{"compound": "TiVMoMn", "space_group": "P4mm", "method": "ML-r2SCAN", "interband contribution to ε_2 at 1.5 eV": 31.4}
{"compound": "SrNi6Zn12", "space_group": "R-3m", "method": "ML-r2SCAN", "interband contribution to ε_2 at 1.5 eV": 19.4}